# Learned estimates of DFT results for possibly hypothetical materials (not simulated directly)

We ran ML-r2SCAN+rVV10 with HSE06 band edges on a film of TiN(001) on SrO-terminated SrTiO3(001) and found that its electron Schottky barrier is 0.1 eV.

We ran ML-DFT (r2SCAN) on Sc5SiS4 (I4/m, tetragonal) and found that its resistivity ρ at 300 K is 22 micro-ohm cm.